Estimates, from a fitted model

Columns: ML-estimated thermal conductivity [W/m·K]; ML-estimated formation enthalpy [eV per atom]; ML-estimated Debye characteristic temperature [K]; ML-estimated highest Γ-point phonon frequency [THz]; ML-estimated shear modulus [GPa]
Sc₀.₅Yb₁.₅Si₂O₇ | 3.9 -3.5 520 31.5 69
SnPbSe2 | 1.0 -0.46 180 2.01 25
K₀.₈Cs₀.₂Br | 1.8 -2.0 150 3.67 7.3
R-3m Bi₂GeS₄ | 0.8 -0.37 210 8.80 23
NaNd(WO₄)₂ | 2.5 -2.7 320 27.6 38
SbF5 | 2.6 -2.3 230 22.3 14
F-43m ZrFeSb | 12 -0.58 330 7.64 61
NaAlW₂O₈ (sodium aluminum double tungstate) | 2.3 -2.5 390 29.6 47
Zn₀.₈Be₁.₂Ag₂O₃ | 2.9 -1.4 290 26.7 29
Ba2P5Ag6 | 2.3 -0.43 220 9.35 30
ErCu₃Te₀.₁₇S₃.₈₃ | 2.9 -0.9 260 10.8 27
YbTa₂As₂ | 7.4 -0.77 240 7.74 54
Sr₀.₉Ba₀.₁O | 3.4 -3.0 400 10.4 54
Mg₂Ge₀.₅Si₀.₅ | 4.1 -0.30 520 8.41 47
SmInCo | 5.3 -0.38 250 6.44 37
CsYbMo₄O₁₄ | 2.1 -2.3 290 31.0 25